Estimates for ideal, clean interfaces

Task: estimate the ML-predicted r²SCAN+rVV10 result for Ni2Si(001)/TcP3(100) (remark: this method failed a lab check: work of separation).
Answer: work of separation 3.19 J/m²

Task: estimate the ML-predicted r²SCAN+rVV10 result for Fd-3m YNi2(111) on R-3 MnTiO3(0001) (remark: this method failed a lab check: work of separation).
Answer: work of separation 3 J/m²

Task: estimate the ML-predicted r²SCAN+rVV10 result for MoSi2(101)/PbS(100) (remark: this method failed a lab check: work of separation).
Answer: work of separation 1.3 J/m²

Q: What does ML-predicted r²SCAN+rVV10 give for HfC(100)/Na4OI2(001) (remark: this method failed a lab check: work of separation)?
A: The work of separation is 0.37 J/m².

Task: estimate the ML-predicted r²SCAN+rVV10 result for Pnma PtSi(011) on P4/mmm K2PtCl4(201) (remark: this method failed a lab check: work of separation).
Answer: work of separation 0.47 J/m²

Task: estimate the ML-predicted r²SCAN+rVV10 result for MgCu2(110)/TiSi2(021) [Cmcm].
Answer: work of separation 2.77 J/m²

Q: What does ML-predicted r²SCAN+rVV10 give for TaON(100)/IrF3(01-12)?
A: The work of separation is 2.14 J/m².

Q: What does ML-predicted r²SCAN+rVV10 give for Fe3Al(110)/YGa2(10-11)?
A: The work of separation is 2.79 J/m².